Output of a DFT surrogate (not calculations):

Q: What does ML-r2SCAN+rVV10 give for amorphous Mg62Ba38 oxynitride with 55% N (remark: a learned potential made the glass)?
A: The mass density is 4.2 g/cm3.

Q: What does ML-r2SCAN give for the (0001) surface of Ag3Al2Ga8 [P-3m1]?
A: The WF is 4.2 eV.

Q: What does ML-HSE06 + spin-orbit coupling give for the Al0.4375Ga0.5625P0.6875Sb0.3125/Ga0.4375Al0.5625As interface, strained to GaAs (001) (remark: this method failed a lab check)?
A: The Ev(Al0.4375Ga0.5625P0.6875Sb0.3125) - Ev(Al0.5625Ga0.4375As) is 0.3 eV.

Q: What does ML-r2SCAN give for TiCr4Cu [F-43m]?
A: The predicted energy gap is 0.0 eV.